Surrogate-model predictions

According to ML-predicted HSE06, Al on Zn's site next to interstitial Mn in wurtzite ZnO (remark: shallow levels aren't counted) has a ε(+2/+1) − E_V of 1.53 eV.

According to surrogate HSE06, a complex of the Fe_Zr substitutional defect and substitutional Al on the Hf site at nearest-neighbour separation in Hf0.5Zr0.5O2 in hafnia's polar orthorhombic form, with Hf and Zr in alternate (001) planes (remark: shallow levels aren't counted) has a thermodynamic +2/+1 level above the valence band of 0.4 eV.

At the ML-estimated HSE06 level, the Y_Ga-Fe_i complex in β-Ga2O3 shows a binding energy (Fermi level at the host's own trapped hole's level) of 0.07 eV.

At the ML-predicted HSE06 level, a complex of nitrogen substituting for oxygen and sodium on the hafnium site in monoclinic HfO2 [P21/c] shows a binding energy for N_O(+1) + Na_Hf(-1) → N_O–Na_Hf(0) of 3.1 eV.

According to ML-predicted HSE06, a complex of a Mn_Ga substitution and an Y atom occupying a Ga site in wurtzite GaN (remark: shallow levels aren't counted) has a transition level above valence band (0/-1) of 1.76 eV.

At the ML-predicted HSE06 level, a P_Si substitution paired with a K_i interstitial in α-quartz SiO2 (remark: shallow levels aren't counted) shows a 0/-2 charge-state transition energy above the VBM of 7.41 eV.

At the ML-estimated HSE06 level, I on O's site next to interstitial F in wurtzite BeO shows a pair binding energy for a Fermi level at the conduction band's bottom of 1 eV.

According to ML-predicted r2SCAN, N migration by the interstitial mechanism in SnO2 [P42/mnm] (rutile, charge +5) has a migration barrier of 1.08 eV.

According to ML-predicted HSE06, a nearest-neighbor pair of a C_i interstitial and a C_Si substitution in zinc-blende SiGe [F-43m] (an ordered alloy) has a binding energy, neutral complex from neutral partners of 1.35 eV.

According to ML-estimated HSE06, a C_i interstitial beside a Zn_C substitution in 4H-SiC [P63mc] has a binding energy for E_F pinned at the conduction band's bottom of 0.15 eV.

At the estimated HSE06 level, S substituting for N paired with Sb replacing an Al atom in wurtzite AlN (remark: shallow levels aren't counted) shows a thermodynamic charge transition level (+3/+1) from the valence band of 2.72 eV.

According to ML-predicted r2SCAN, As in interstitial configuration carrying total charge +5 in ZrO2 (tetragonal) has a migration barrier of 2.64 eV.

At the ML-estimated HSE06 level, a F_i interstitial paired with a Mn_i interstitial in diamond cubic Si [Fd-3m] shows a stabilization energy of the pair in F_i(+1) + Mn_i(+1) → F_i–Mn_i(+2) of 0.39 eV.

According to ML-estimated HSE06, As on the O sublattice with an extra Ni atom between lattice sites as its nearest neighbour in rock-salt MgO has a binding energy (positive if they attract) (As_O(+2) + Ni_i(+2) → As_O–Ni_i(+4)) of -0.55 eV.

According to ML-HSE06, Be at a site normally held by Ce adjacent to the Co interstitial in ceria (CeO2) (remark: shallow levels aren't counted) has a 0/-1 thermodynamic level (from VBM) of 2.62 eV.

According to ML-estimated HSE06, the Al_W-In_W pair in bulk 2H-WSe2 has a complex binding energy for total charge 0 of 0.63 eV.

According to ML-predicted HSE06, Li occupying one In site paired with the V_In defect at nearest-neighbour distance in bixbyite In2O3 (remark: shallow levels aren't counted) has a position of the -1/-2 level above the VBM of 1.81 eV.

At the estimated HSE06 level, the Be_Ti-P_Sr pair in tetragonal SrTiO3 (remark: shallow levels aren't counted) shows a +1/-1 transition level relative to the CBM (downward) of 1.37 eV.

According to ML-estimated HSE06, a nearest-neighbor pair of the Si vacancy and Li at a Si site in orthorhombic Si2N2O has a binding energy with pair and constituents neutral of 3.06 eV.

According to surrogate HSE06, interstitial O next to interstitial vanadium (V, which isn't a vacancy) in zinc-blende InP [F-43m] has a binding energy (positive if they attract) (O_i(0) + vanadium_i(+2) → O_i–vanadium_i(+2)) of 0.4 eV.

At the ML-estimated HSE06 level, the W_Al-O_i complex in alpha-Al2O3 [R-3c] (remark: shallow levels aren't counted) shows a transition level above valence band (-1/-2) of 6.19 eV.

At the ML-predicted HSE06 level, In migration by the interstitial mechanism in LiTaO3 [R3c] (rhombohedral, charge +1) shows an energy barrier for diffusion (excluding formation) of 1.18 eV.

According to ML-estimated HSE06, a hydrogen interstitial beside a chromium interstitial in germanium has a binding energy with the Fermi level at the valence band's top of 0.85 eV.

According to estimated r2SCAN, Cr hopping via vacancies in C [Fd-3m] (diamond-cubic, on C's site, paired with a vacancy of C, charge 0) has a rate-limiting migration barrier of 8.45 eV.

At the ML-estimated r2SCAN level, Lu_Ni with a neighbouring V_Ni in fluorite-type NiSi2 shows an energy barrier for diffusion (excluding formation) of 3.46 eV.

According to estimated HSE06, the C_Zn-Cr_i pair in sphalerite ZnTe has a binding energy (positive if they attract) (between neutral defects) of 0.89 eV.

According to ML-HSE06, the Cl interstitial and one C atom in place of a host Ti atom on neighbouring sites in anatase (TiO2) (remark: shallow levels aren't counted) has a E(+1/0) − E_VBM of 2.65 eV.

According to estimated HSE06, a single H interstitial next to a single Y atom replacing Zn in crystalline InGaZnO4, with Ga and Zn ordered in rows has a binding energy (positive if they attract) (Y_Zn(+1) + H_i(+1) → Y_Zn–H_i(+2)) of -0.18 eV.

At the surrogate r2SCAN level, vacancy-assisted Cu on Sc sites (with V_Sc) with charge -5 in bixbyite Sc2O3 shows a migration barrier of 2.06 eV.

At the surrogate HSE06 level, Ag on the Ga site next to Si at a P site in zinc-blende GaP shows a binding energy (positive if they attract) (Fermi level at the conduction band's bottom) of -0.99 eV.

At the ML-estimated HSE06 level, the Ga_Ge-Li_Ge pair in rutile GeO2 [P42/mnm] shows a binding energy (positive if they attract) (Ga_Ge(-1) + Li_Ge(+1) → Ga_Ge–Li_Ge(0)) of 0.75 eV.